Estimates for ideal, clean interfaces

formula & theory & remark & result \\
\hline
Fm-3m Ir(100) on R-3m CuCrO2(01-12) & estimated r2SCAN+rVV10 & this method failed a lab check: work of separation & work of interfacial separation 2.2 J/m² \\
TiSi-terminated Ti5Si3 (10−11) covered by La (111) & estimated r2SCAN+rVV10 & this method has passed no lab check, and failed one on pairs that react & work of separation (WoS) 2.6 J/m² \\
P63/mmc Os(10-10) on Cmcm CaAg(001) & estimated r2SCAN+rVV10 & - & work of interfacial separation 2.8 J/m² \\
V2AlC (0001) (P63/mmc)/PbS (100) (Fm-3m) & estimated r2SCAN+rVV10 & this method failed a lab check: work of separation & work of interfacial separation 3.2 J/m² \\
LaRh (010) (Cmcm)/TiSb2 (101) (I4/mcm) & estimated r2SCAN+rVV10 & - & work of interfacial separation 1.6 J/m² \\
LuNiSb (100) (F-43m)/NaBr (100) (Fm-3m) & estimated r2SCAN+rVV10 & - & work of interfacial separation 0.9 J/m² \\
LaS (100) (Fm-3m)/MgCu2 (111) (Fd-3m) & estimated r2SCAN+rVV10 & - & work of interfacial separation 1.8 J/m² \\
Zr5Si3 (0001) (P63/mcm)/SrIn2P2 (0001) (P63/mmc) & estimated r2SCAN+rVV10 & this method failed a lab check: work of separation & work of interfacial separation 2.5 J/m² \\